Estimates, from a fitted model

Columns: ML-estimated characteristic Debye temperature [K]; ML-estimated volume per atom [Å³]
Zn<sub>0.365</sub>Ga<sub>0.4077</sub>Hf<sub>0.0453</sub>S: 300 20.8
In<sub>2</sub>Te<sub>3</sub>H<sub>6</sub>S<sub>12</sub>: 190 20.5
Tb<sub>0.9</sub>Sc<sub>0.1</sub>MnSi: 360 18.80
YNiPr: 190 25.0
Sc<sub>6</sub>Cr<sub>2</sub>FeSe<sub>9</sub>S<sub>4</sub>: 290 21.3
DyCo4P0.75As11.25: 400 16.68
LaCoNi<sub>4</sub>: 350 14.41
PRuPt: 330 14.19
Sm<sub>2</sub>Sn<sub>3</sub>Ir: 240 23.9
YbFeC<sub>2</sub>: 370 11.87
Pr(PtOs)2: 230 18.01
TlAg<sub>2</sub>GaS<sub>3</sub>: 170 22.6
HfO: 420 12.10
Pb<sub>1.47</sub>Bi<sub>0.53</sub>Pd: 160 24.0
Ta<sub>0.7</sub>Mo<sub>0.3</sub>B<sub>2</sub> [P6/mmm, no. 191]: 670 8.73
LuNi<sub>2</sub>Bi: 220 17.10